Estimated by a model fitted to DFT

compound; space group; case; functional; result
GeO2; P3121; migration of interstitial niobium, α-quartz, charge +3; ML-r2SCAN; migration energy 1.2 eV
α-Al2O3; -; As in interstitial configuration [+3]; ML-predicted r2SCAN; migration enthalpy 3.05 eV
wurtzite ZnO; -; Ti on the Zn site paired with a Zn vacancy carrying total charge 0; ML-r2SCAN; migration barrier 1.46 eV
In2O3; -; interstitial Zr atoms, q = +2, bixbyite; ML-predicted r2SCAN; migration energy 1.79 eV
SiC; P63mc; vacancy-assisted O on Si sites (with V_Si) in the -2 charge state, 4H; surrogate r2SCAN; migration barrier 6.14 eV
cuprite Cu2O; -; Ru interstitial in the +2 charge state; ML-estimated r2SCAN; hopping barrier for long-range diffusion 1.09 eV
WS2; P63/mmc; interstitially diffusing Ge in charge state +2, bulk 2H; surrogate HSE06; migration barrier 1.26 eV
bixbyite Y2O3; -; +1 state of diffusing Sc interstitials; ML-predicted HSE06; activation energy for migration 1.64 eV